Output of a DFT surrogate for materials that may not exist.

According to ML-r²SCAN+rVV10, YGa2(10-11)/Ca3PN(110) (remark: this method failed a lab check) has a separation work of 1.06 J/m^2.

At the ML model of the study of adsorption in HSE06+D4 (starting from r²SCAN's structures) level, the (100) surface plane of AlIr2La2 (Immm, no. 71) shows a HSE06+D4 adsorption energy of sulfur of -3.21 eV.